Surrogate-model predictions

We ran surrogate DFT-r2SCAN on diffusion of tantalum-site vanadium via tantalum vacancies in TaC (tantalum carbide) in Fm-3m (rock-salt) and found that its migration barrier is 4.76 eV.
We ran surrogate DFT-HSE06 on interstitial vanadium diffusion in HfSiO₄ (hafnium silicate) in I4₁/amd (zircon-type, 1+ charge state) and found that its migration barrier is 0.91 eV.
When B migration by the interstitial mechanism in GeO2 in P42/mnm (rutile, charge +3) is calculated with ML-DFT-r2SCAN, the migration barrier is 0.95 eV.
When interstitial nitrogen diffusion in SiC (silicon carbide) in P6₃mc (4H, 1+ charge state) is calculated with estimated DFT-HSE06, the migration barrier is 2.52 eV.
When He migration by the interstitial mechanism in CdTe in F-43m (zinc-blende, charge 0) is calculated with ML-estimated DFT-r2SCAN, the migration barrier is 0.59 eV.
We ran ML-estimated DFT-r2SCAN on diffusion of scandium-site manganese via scandium vacancies in Sc₂O₃ (scandia) in Ia-3 (bixbyite, 3- charge state) and found that its migration barrier is 2.36 eV.
We ran estimated DFT-r2SCAN on interstitial hafnium diffusion in InGaAs₂ in P-4m2 (ordered zinc-blende, 2+ charge state) and found that its migration barrier is 1.24 eV.
When interstitial sulfur diffusion in GaSb (gallium antimonide) (neutral charge state) is calculated with estimated DFT-HSE06, the migration barrier is 0.92 eV.
When interstitial vanadium diffusion in Si₂N₂O (disilicon dinitride oxide) in Cmc2₁ (orthorhombic, 1+ charge state) is calculated with surrogate DFT-r2SCAN, the migration barrier is 0.52 eV.
When interstitial tin diffusion in TiO₂ (titanium dioxide) in I4₁/amd (anatase, 2+ charge state) is calculated with estimated DFT-r2SCAN, the migration barrier is 1.24 eV.
We ran ML-DFT-HSE06 on interstitial nickel diffusion in MoS₂ (molybdenum disulphide) in P6₃/mmc (bulk 2H, 1+ charge state) and found that its migration barrier is 0.7 eV.
When diffusion of oxygen-site arsenic via oxygen vacancies in SnO₂ (tin dioxide) in P4₂/mnm (rutile, 1+ charge state) is calculated with surrogate DFT-r2SCAN, the migration barrier is 2.57 eV.